| formula | functional | remark | result |
|---|---|---|---|
| film of V(110) on B-type pentoxide-type Nb2O5(110) | ML-r²SCAN+rVV10 with HSE06 band edges | - | electron barrier 0.2 eV |
| In0.75Ga0.25As0.75P0.25–Al0.3125Ga0.6875As heterointerface on a (001) GaAs substrate | ML-HSE06 + SOC | this method failed a lab check | electron barrier from the first layer into the second 0.7 eV |